Surrogate-model predictions for materials that may not exist (not first-principles results):

Calculations on Mg$_\text{Ca}$ in calcia (No. 225) with ML-r2SCAN with HSE06 band edges (remark: further charges may be stable) yield an E$_{CBM}$ - E(+1/0) of 5.08 eV.

Calculations on Sb$_\text{In}$ in ordered In$_{0.2}$Ga$_{0.8}$Sb (No. 44) with ML-DD-RSH-CAM (remark: further charges may be stable) yield an E$_{CBM}$ - E(+1/0) of 0.12 eV.

Calculations on Al$_\text{Zn}$ in AgZn$_{3}$InS$_{5}$ (No. 1) with ML-r2SCAN with HSE06 band edges (remark: further charges may be stable) yield an E$_{CBM}$ - E(+1/0) of 0.01 eV.

With ML-r2SCAN with HSE06 band edges, we obtain for Si$_\text{Ga}$ in Ga$_{2}$GeO$_{5}$ (No. 63) (remark: further charges may be stable) an E$_{CBM}$ - E(+1/0) of 0.00 eV.